Values estimated by a neural network for possibly hypothetical materials.

Within ML-hybrid DFT (HSE06), O-site N in Bi6ZnO7(PO4)2 (space group C2) (remark: further charges may be stable) is found to have a transition level above valence band (+1/0) of 0.38 eV.

Within ML-DFT (r2SCAN), the RhGa/InGaP2 (001) contact is found to have an interface energy of 0.85 J/m².

Within ML-RPBE, the (10-11) surface of ZrPd (space group R-3m) is found to have an adsorption energy of H by RPBE of -0.70 eV.

ZrInBr3 (space group P63/mmc) (temperature: 300) was studied in ML-r2SCAN+D4, where its mean lattice thermal conductivity with one isotope of each element at 300 K by the Boltzmann equation in r2SCAN equals 1.23 W/(m K).

Within ML-r2SCAN, from the Fermi surface, CaLa2Si2 (space group P-3m1) is found to have a mean plasma frequency of 0.94 eV.

Within ML-DFT (r2SCAN), amorphous La65Si30Ta5 oxide (remark: a learned potential made the glass) is found to have a formation energy of -3.47 eV/atom.

Within ML-DFT (r2SCAN), the ErPt3/InGaAs2 (001) contact is found to have an interface energy of 0.48 J/m².

Ga and Au on each other's sites in Ti2Au2Ga (space group C2/c) (charge: 0) was studied in ML-DFT (r2SCAN), where its energy to exchange two nearby atoms equals 0.32 eV.